All results below come from a machine-learned surrogate that estimates what the named method would give; none is a calculation or measurement. Some random noise has been added.

Surrogate DFT (r2SCAN) relaxed separation work for Rh(001) on polar orthorhombic hafnia-structured HfO2(100) with a sheet density of 4.0e14 P atoms per cm² trapped beneath the film (remark: not checked against measurements): 0.5 J m⁻².
For the Cu_Si–Au_Si pair in silicon (Si), surrogate hybrid DFT (HSE06) gives the association energy for neutral pair from neutral constituents (energy released on pairing) as about 0.77 eV.
For a system consisting of an extra Pd atom between lattice sites trapped by a complex of one vacancy and two Se on adjoining lattice sites in Ge (remark: all defects neutral), the surrogate hybrid DFT (HSE06) stepwise interstitial binding energy is about 2.3 eV.
Next is Te on the Ge sublattice at the junction of V3Si (A15) and Ge(110) (remark: an idealized interface), where surrogate DFT (r2SCAN) puts the minimum segregation energy (interface minus semiconductor interior, at the most favourable site) at -2.0 eV.
For a single Zr interstitial bound to the PV cluster in diamond cubic silicon (remark: all defects neutral), surrogate hybrid DFT (HSE06) gives the binding energy of the added interstitial as 3.3 eV.
